MgSc5O8 (space group F-43m) / ML-r²SCAN / formation energy from the elements -3.57 eV/atom
cubic AlKRb$_{2}$F$_{6}$ (space group Fm-3m) / ML-r²SCAN / ε$_{elec}$ from r2SCAN 1.99
La2Ta2FePtC4 (space group P-3c1), (10-10) surface / ML-RPBE / E$_{ads}$(S) from RPBE -2.56 eV
monoclinic Ge$_{2}$TcO$_{6}$ (space group C2/m) / ML-HSE06 with spin-orbit coupling where it matters, over all directions / effective mass of electrons 2.02 m₀
SrBiGaO5 (space group P21) / ML-r²SCAN / hole effective mass 5.8 m₀
amorphous Ge29Si12S32Te27 / ML-r²SCAN with HSE06's shift (remark: a learned potential made the glass; this method failed a lab check) / estimated Tauc bandgap E$_{g}$ 0.91 eV
trigonal Ir$_{2}$Ta$_{2}$Zr$_{2}$C$_{3}$ (space group P-3m1), (0001) surface plane / ML-r²SCAN / WF 4.52 eV
amorphous C95Mg5 oxide / an ML model of a learned potential / mass density 2.88 g/cc